Machine-learning estimates for possibly hypothetical materials (not first-principles results):

Formula & Space group & Functional & Predicted bandgap [eV] \\
\hline
LiNbRb$_{2}$S$_{4}$ & #2 & ML-optB86b-vdW & 2.20 \\
C12H13NO5 & P-1 & ML-r2SCAN+rVV10 & 2.58 \\
Bi$_{2}$Th & #58 & ML-r2SCAN+rVV10 & 0.00 \\
CuRh$_{2}$Zn$_{3}$ & #65 & ML-r2SCAN & 0.00 \\
CsAuCdTe3 & Amm2 & ML-r2SCAN+rVV10 & 0.68 \\
Ni$_{6}$PtV & #187 & ML-r2SCAN & 0.00 \\
BaCuMgTe$_{3}$ & #63 & ML-r2SCAN+rVV10 & 0.00 \\
LiMgN (lithium magnesium nitride) & #216 & ML-r2SCAN & 2.78 \\